{"compound": "In0.3125Ga0.6875As0.75Sb0.25/Zn0.4375Cd0.5625S0.6875Te0.3125 heterojunction on a (001) Al0.3125Ga0.6875As0.75Sb0.25 substrate", "method": "ML-HSE06 with spin–orbit coupling", "remark": "this method failed a lab check", "hole barrier from the first layer into the second [eV]": 0.86}
{"compound": "Al0.4375Ga0.5625As0.9375Sb0.0625/In0.8125Al0.1875As0.4375P0.5625 heterojunction on a (001) GaAs substrate", "method": "ML-HSE06 with spin–orbit coupling", "remark": "this method failed a lab check", "hole barrier from the first layer into the second [eV]": 0.05}
{"compound": "AlAsSb (93.75% Sb)/MgSSe (68.75% Se) heterojunction on a (001) InP substrate", "method": "ML-HSE06 with spin–orbit coupling", "remark": "this method failed a lab check", "hole barrier from the first layer into the second [eV]": 2.49}
{"compound": "InAlSb (87.5% In)/InSb heterojunction on a (001) CdTe substrate", "method": "ML-HSE06 with spin–orbit coupling", "remark": "this method failed a lab check", "hole barrier from the first layer into the second [eV]": -0.08}
{"compound": "Al0.0625Ga0.9375P0.1875Sb0.8125/In0.6875Al0.1875Ga0.125As heterojunction on a (001) GaAs0.4375Sb0.5625 substrate", "method": "ML-HSE06 with spin–orbit coupling", "remark": "this method failed a lab check", "hole barrier from the first layer into the second [eV]": 0.64}
{"compound": "In0.6875Ga0.3125As/In0.1875Al0.25Ga0.5625P on AlP0.75Sb0.25(001)", "method": "ML-HSE06 with spin–orbit coupling", "remark": "this method failed a lab check", "hole barrier from the first layer into the second [eV]": 0.76}
{"compound": "ZnSe/In0.0625Al0.0625Ga0.875P on In0.4375Ga0.5625P(001)", "method": "ML-HSE06 with spin–orbit coupling", "remark": "this method failed a lab check", "hole barrier from the first layer into the second [eV]": -0.50}
{"compound": "SiGe (71.875% Ge)/GeSn (9.375% Sn) heterojunction on a (001) Ge0.9Sn0.1 substrate", "method": "ML-HSE06 with spin–orbit coupling", "remark": "this method failed a lab check", "hole barrier from the first layer into the second [eV]": -0.17}
{"compound": "Si/Si0.28125Ge0.65625Sn0.0625 on Si0.5Ge0.5(001)", "method": "ML-HSE06 with spin–orbit coupling", "remark": "this method failed a lab check", "hole barrier from the first layer into the second [eV]": -0.66}
{"compound": "MgS/Zn0.75Cd0.25S0.625Se0.375 on Ge(110)", "method": "ML-HSE06 with spin–orbit coupling", "remark": "this method failed a lab check", "hole barrier from the first layer into the second [eV]": -1.33}
{"compound": "In0.75Al0.1875Ga0.0625As/In0.6875Al0.3125As0.75Sb0.25 heterojunction on a (001) GaAs substrate", "method": "ML-HSE06 with spin–orbit coupling", "remark": "this method failed a lab check", "hole barrier from the first layer into the second [eV]": -0.33}
{"compound": "In0.1875Al0.6875Ga0.125As0.375P0.625/In0.4375Al0.4375Ga0.125P heterojunction on a (001) GaAs substrate", "method": "ML-HSE06 with spin–orbit coupling", "remark": "this method failed a lab check", "hole barrier from the first layer into the second [eV]": 0.11}